Estimates for ideal, clean interfaces

estimated r²SCAN+rVV10 gives bcc V(100)/half-Heusler ZrCoBi(110) (remark: this method failed a lab check: work of separation) a work of separation of 3 J/m².

estimated r²SCAN+rVV10 gives Pm-3m Ni3Ge(100) on R-3m BaGeF6(01-12) (remark: this method failed a lab check: work of separation) a work of separation of 0.67 J/m².